Surrogate-model predictions

| formula | space group | case | functional | remark | result |
|---|---|---|---|---|---|
| wurtzite GaN | P63mc | fluorine interstitial adjacent to a carbon interstitial | estimated DFT-HSE06 | shallow levels aren't counted | transition level above valence band (+2/+1) 0.21 eV |
| α-CaF2 | - | cobalt interstitial adjacent to antimony incorporated on the calcium sublattice | estimated DFT-HSE06 | shallow levels aren't counted | transition level above valence band (+2/0) 5.73 eV |
| 2H-AlN | - | tin incorporated on the aluminum sublattice adjacent to selenium incorporated on the nitrogen sublattice | ML-estimated DFT-HSE06 | shallow levels aren't counted | transition level above valence band (+2/0) 3.58 eV |
| θ-Al2O3 | - | tin incorporated on the aluminum sublattice adjacent to hafnium incorporated on the aluminum sublattice | ML-predicted DFT-HSE06 | shallow levels aren't counted | transition level above valence band (+2/0) 4.31 eV |
| α-quartz SiO2 | P3221 | Zr on Si's site next to interstitial Fe | surrogate DFT-HSE06 | shallow levels aren't counted | transition level above valence band (+1/0) 4.15 eV |
| 3C-SiC | F-43m | vacancy of Si next to interstitial Mn | ML-predicted DFT-HSE06 | shallow levels aren't counted | transition level above valence band (+1/0) 1.26 eV |
| zinc-blende InP | - | vanadium interstitial adjacent to aluminum incorporated on the indium sublattice | ML-predicted DFT-HSE06 | shallow levels aren't counted | transition level above valence band (+1/0) 1.27 eV |
| ZnGaInO4 | P2/m | phosphorus incorporated on the indium sublattice adjacent to aluminum incorporated on the zinc sublattice, alloy with ordered site occupancy | ML-estimated DFT-HSE06 | shallow levels aren't counted | transition level above valence band (+3/+1) 2.53 eV |
| argutite (GeO2) | - | phosphorus incorporated on the germanium sublattice adjacent to nitrogen incorporated on the oxygen sublattice | ML-predicted DFT-HSE06 | shallow levels aren't counted | transition level above valence band (+6/+4) 0.12 eV |
| monoclinic HfO2 | - | lutetium incorporated on the hafnium sublattice adjacent to aluminum incorporated on the hafnium sublattice | ML-estimated DFT-HSE06 | shallow levels aren't counted | transition level above valence band (0/-2) 1.43 eV |
| monoclinic ZrO2 | - | tungsten incorporated on the zirconium sublattice adjacent to aluminum incorporated on the zirconium sublattice | ML-predicted DFT-HSE06 | shallow levels aren't counted | transition level above valence band (-1/-2) 4.97 eV |
| diamond cubic Si | Fd-3m | interstitial C next to interstitial Co | ML-predicted DFT-HSE06 | shallow levels aren't counted | transition level above valence band (0/-1) 0.87 eV |
| HfZrO4 | Pc | Y on Zr's site next to a vacancy of Zr, an ordered alloy | estimated DFT-HSE06 | shallow levels aren't counted | transition level above valence band (-3/-5) 2.18 eV |
| wurtzite BeO | P63mc | vacancy of O next to interstitial Ni | ML-predicted DFT-HSE06 | shallow levels aren't counted | transition level above valence band (+3/+2) 1.96 eV |
| anatase (TiO2) | - | magnesium incorporated on the titanium sublattice adjacent to chlorine incorporated on the oxygen sublattice | ML-DFT-HSE06 | shallow levels aren't counted | transition level above valence band (+1/-1) 1.39 eV |
| zinc-blende Si0.5Ge0.5 | - | lithium interstitial adjacent to hydrogen incorporated on the germanium sublattice, alloy with ordered site occupancy | ML-DFT-HSE06 | shallow levels aren't counted | transition level above valence band (0/-1) 1.04 eV |
| sinoite (Si2N2O) | - | strontium incorporated on the silicon sublattice adjacent to selenium incorporated on the nitrogen sublattice | ML-predicted DFT-HSE06 | shallow levels aren't counted | transition level above valence band (+2/+1) 0.07 eV |
| β-Si3N4 | P63/m | Y on Si's site next to Zn on Si's site | surrogate DFT-HSE06 | shallow levels aren't counted | transition level above valence band (0/-1) 0.93 eV |
| zinc-blende ZnSe | - | lanthanum incorporated on the zinc sublattice adjacent to hafnium incorporated on the zinc sublattice | ML-estimated DFT-HSE06 | shallow levels aren't counted | transition level above valence band (+2/+1) 1.73 eV |
| bixbyite In2O3 | - | calcium incorporated on the indium sublattice adjacent to bromine incorporated on the oxygen sublattice | estimated DFT-HSE06 | shallow levels aren't counted | transition level above valence band (+3/+2) 0.42 eV |
| monoclinic Ga2O3 | - | rhenium incorporated on the gallium sublattice adjacent to molybdenum incorporated on the gallium sublattice | ML-estimated DFT-HSE06 | shallow levels aren't counted | transition level above valence band (+3/+2) 2.04 eV |
| 2H-WSe2 | - | lutetium incorporated on the tungsten sublattice adjacent to carbon incorporated on the selenium sublattice | surrogate DFT-HSE06 | shallow levels aren't counted | transition level above valence band (-2/-3) 1.44 eV |
| diamond-cubic Ge | Fd-3m | Sb on Ge's site next to interstitial Li | ML-estimated DFT-HSE06 | shallow levels aren't counted | transition level above valence band (+2/0) 0.64 eV |
| C | Fd-3m | substitutional palladium adjacent to substitutional arsenic | surrogate DFT-HSE06 | shallow levels aren't counted | transition level above valence band (+2/+1) 0.05 eV |
| B4 ZnO | - | manganese interstitial adjacent to indium incorporated on the zinc sublattice | surrogate DFT-HSE06 | shallow levels aren't counted | transition level above valence band (+3/+2) 1.02 eV |
| HfSiO4 | I41/amd | titanium incorporated on the hafnium sublattice adjacent to scandium incorporated on the hafnium sublattice | surrogate DFT-HSE06 | shallow levels aren't counted | transition level above valence band (-2/-3) 6.66 eV |